## trigonal Ba₃CoRuSbO₉ (#164)
ML-r2SCAN+U results
universal anisotropy index: 0.5

## monoclinic scandium aluminum oxide Sc₂Al₈O₁₅ (#5)
ML-r²SCAN results
Young's modulus: 295 GPa

## monoclinic calcium copper silicide Ca₃CuSi₃ (#12)
ML-r²SCAN results
remark: probably metallic, and in good metals electrons carry most of the heat
minimum lattice thermal conductivity: 1.0 W/(m K)

## orthorhombic sodium europium oxide NaEuO₃ (#62)
ML-r2SCAN+U and HSE06 results
highest polar longitudinal frequency: 751 cm-1

## In2CrF5 (P-1)
ML-r2SCAN+U and HSE06 results
highest polar longitudinal frequency: 596 cm-1

## (0 0 1) tetragonal dicalcium germanate surface (#139), from the bulk band edges
ML-r²SCAN results
electron affinity: 0.7 eV

## HfW₂ (100) on top of YNbO₄ (010)
ML-r2SCAN+rVV10 results
interface dipole: 0.0 eV

## LaF3 (Cmcm)
ML-r²SCAN results
universal anisotropy index: 1.3